These calculated values have been blurred a little, so none is exact

| Crystal | Space group | Case | Functional | Remark | Result |
|---|---|---|---|---|---|
| 4H-SiC | P63mc | Ga on Si's site next to a vacancy of Si | approximate HSE | Ga_Si–v_Si can rearrange into a lower defect | (2-/3-) thermodynamic transition level above the valence band edge 2.19 eV |
| hafnon (hafnium(IV) silicate) | - | vacancy–vacancy complex (V_O–V_O) | approximate HSE | - | (1+/0) thermodynamic transition level above the valence band edge 4.1 eV |
| alpha-quartz silicon(IV) oxide | - | nitrogen–boron complex (N_O–B_Si) | approximate HSE | B_Si–N_O(+2) has rearranged away from the named sites; the host may rearrange around B_Si–N_O(+2) | (2+/1+) thermodynamic transition level above the valence band edge 0.41 eV |
| diamond cubic elemental silicon | Fd-3m | sulfur–gold complex (S_Si–Au_Si) | approximate HSE | - | (0/1-) thermodynamic transition level above the valence band edge 1.12 eV |
| indium gallium zinc oxide (InGaZnO4) | P2/m | vacancy–vacancy complex (V_Zn–V_Zn), ordered alloy | approximate HSE | v_Zn–v_Zn(0) can rearrange into a lower defect; v_Zn–v_Zn can rearrange into a lower defect | (0/1-) thermodynamic transition level above the valence band edge 1.74 eV |
| ordered Hf0.5Zr0.5O2 | Pc | silicon–fluorine complex (Si_Hf–F_O), ordered alloy | approximate HSE | some electrons of F_O–Si_Hf(-2) may be the host's own | (1-/2-) thermodynamic transition level above the valence band edge 4.71 eV |
| alpha-germanium | - | fluorine–gallium complex (F_i–Ga_Ge) | approximate HSE | - | (0/2-) thermodynamic transition level above the valence band edge 0.85 eV |
| cubic scandium sesquioxide | - | magnesium–fluorine complex (Mg_Sc–F_O) | approximate HSE | - | (1+/0) thermodynamic transition level above the valence band edge 0.29 eV |
| cubic diamond (carbon) | - | vacancy–aluminum complex (V_C–Al_C) | approximate HSE | - | (0/1-) thermodynamic transition level above the valence band edge 1.47 eV |
| hexagonal La2O3 | P-3m1 | Sr on La's site | approximate HSE | - | (0/1-) thermodynamic transition level above the valence band edge 0 eV |
| wurtzite aluminium nitride | P6_3mc | vacancy–boron complex (V_Al–B_Al) | approximate HSE | B_Al–v_Al can rearrange into a lower defect | (1+/0) thermodynamic transition level above the valence band edge 1.24 eV |
| β-gallium sesquioxide | C2/m | vacancy–calcium complex (V_Ga–Ca_Ga) | approximate HSE | Ca_Ga–v_Ga(-3) may not be converged; Ca_Ga–v_Ga(-4) may not be converged; Ca_Ga–v_Ga can rearrange into a lower defect | (3-/4-) thermodynamic transition level above the valence band edge 2.43 eV |
| sinoite (disilicon dinitride oxide) | - | vacancy–vacancy complex (V_Si–V_N) | approximate HSE | v_N–v_Si can rearrange into a lower defect | (2+/1+) thermodynamic transition level above the valence band edge 0.13 eV |
| β-trisilicon tetranitride | P6_3/m | vacancy–titanium complex (V_Si–Ti_Si) | approximate HSE | the host may rearrange around Ti_Si–v_Si(-2); Ti_Si–v_Si(-4) may not be converged; Ti_Si–v_Si can rearrange into a lower defect | (2-/4-) thermodynamic transition level above the valence band edge 2.28 eV |
| wurtzite gallium mononitride | - | nitrogen–sulfur complex (N_i–S_N) | approximate HSE | - | (1+/0) thermodynamic transition level above the valence band edge 0.88 eV |
| hexagonal boron nitride | - | nitrogen–aluminum complex (N_B–Al_B) | approximate HSE | - | (1+/0) thermodynamic transition level above the valence band edge 2.01 eV |
| monoclinic HfO2 | P21/c | Ca on Hf's site next to N on O's site | approximate HSE | - | (1+/0) thermodynamic transition level above the valence band edge 1.65 eV |
| cubic boron monoarsenide | F-43m | vacancy–silicon complex (V_B–Si_As) | approximate HSE | at or just beyond a band edge in HSE06 | (1+/0) thermodynamic transition level above the valence band edge -0.01 eV |
| monoclinic zirconium(IV) oxide | P2_1/c | vacancy–titanium complex (V_O–Ti_Zr) | approximate HSE | - | (2+/1+) thermodynamic transition level above the valence band edge 2.71 eV |
| zinc-blende AlAs | F-43m | O on As's site next to O on As's site | approximate HSE | the host may rearrange around O_As–O_As(0); the host may rearrange around O_As–O_As(-2) | (0/2-) thermodynamic transition level above the valence band edge 2.11 eV |
| magnesium monoxide (MgO) | Fm-3m | vacancy–vacancy complex (V_O–V_O) | approximate HSE | - | (3+/2+) thermodynamic transition level above the valence band edge 2.11 eV |
| zinc-blende indium monophosphide | F-43m | vacancy–oxygen complex (V_In–O_P) | approximate HSE | O_P–v_In can rearrange into a lower defect | (1-/2-) thermodynamic transition level above the valence band edge 0.01 eV |
| CaF2 | Fm-3m | La on Ca's site next to a vacancy of Ca | approximate HSE | at or just beyond a band edge in HSE06 | (1-/2-) thermodynamic transition level above the valence band edge 9.53 eV |
| cubic Y2O3 | Ia-3 | Al on Y's site next to Hf on Y's site | approximate HSE | - | (1+/0) thermodynamic transition level above the valence band edge 4.83 eV |